Output of a DFT surrogate for possibly hypothetical materials (not calculations).

With ML-DD-RSH-CAM, we obtain for niobium at the zirconium position in cubic Sr6ZrO8 (strontium zirconium oxide) (Fm-3m) (remark: further charges may be stable) a trap level Et − Ev (+/0) of 5.39 eV.